ML estimates for possibly hypothetical materials (not simulated directly):

Compound, Space group, Theory, Result
BaSrYTaO6, "R3, No. 146", ML-r2SCANh, ε_∞ 3.98
Ge2MoO5, "P2_1/c, No. 14", ML-r²SCAN, ε_∞ 4.31
SrWF6, C2/m, ML-HSE06, ε_∞ 2.18
ZnBeS2, P1, ML-HSEsol, ε_∞ 5.10
LiFeSi2O6, "C2, No. 5", ML-HSE06, ε_∞ 3.15
SrTb2PdO5, "P4/mbm, No. 127", ML-r²SCAN, ε_∞ 4.99
RhSbS, "Pca2_1, No. 29", ML-r²SCAN, ε_∞ 17.7
Na2CaGe3O8, P21, ML-HSE06, ε_∞ 2.68
Y4Zn8Re3MoO24, "P2_1/c, No. 14", ML-r²SCAN, ε_∞ (r2SCAN) 6.25
Tl2SiF6, "Fmmm, No. 69", ML-r2SCAN and r2SCAN+rVV10, ε_∞ 2.73
Tl4CdSb2Cl12, R-3m, ML-r2SCAN and r2SCAN+rVV10, ε_∞ 4.19
CsHf4NiSe2S7, "P-1, No. 2", ML-HSE06, ε_∞ 5.85
PrSb3S6, "P2_1/m, No. 11", ML-HSE06, ε_∞ 8.6
PdGeSe3, "C2/m, No. 12", ML-HSE06, ε_∞ 8.0
Nd4Y2Hf6O21, "Ima2, No. 46", ML-r²SCAN, ε_∞ 4.31
Ba2MgF6, P-3m1, ML-r2SCAN and HSE06, ε_∞ 2.39
Rb2GeTeO6, R3, ML-r²SCAN, ε_∞ 3.03
Ba2BiSbO6, "C2/m, No. 12", ML-HSE06, ε_∞ 4.61
Sr6GaN5, "P6_3/mcm, No. 193", ML-HSE06, ε_∞ 5.02
Na4Mn3Ga6TeO20, P21/c, ML-HSE06, ε_∞ 3.42
Ac4La2W6O21, "P-1, No. 2", ML-HSE06, ε_∞ 5.30
MoAlCN, "P6_3mc, No. 186", ML-r²SCAN, ε_∞ (r2SCAN) 13.8
CuSrO2, "Cmme, No. 67", ML-r2SCAN and HSE06, ε_∞ 4.62
RhNbF8, "C2/m, No. 12", ML-r²SCAN, ε_∞ (r2SCAN) 2.95
CsNdU2O8, C2, ML-r²SCAN, ε_∞ (r2SCAN) 4.43
Zr2SiMoO8, "P2_1/c, No. 14", ML-HSE06, ε_∞ 4.82
Ca2Dy6Cr9Br2O40, "P1, No. 1", ML-r²SCAN, ε_∞ 4.06
C5H4AgF3N2O3S, "C2/c, No. 15", ML-r2SCAN and r2SCAN+rVV10, ε_∞ 2.78
K3NdV2O8, P21/m, ML-r2SCAN0, ε_∞ 2.86
ordered Ga0.75In1.25S3, "C2/m, No. 12", ML-r²SCAN, ε_∞ 6.41
Sr2Ca2ScInRu2O12, "P-1, No. 2", ML-r²SCAN, ε_∞ (r2SCAN) 6.08
PbHfCl6, P-31c, ML-HSE06, ε_∞ 3.36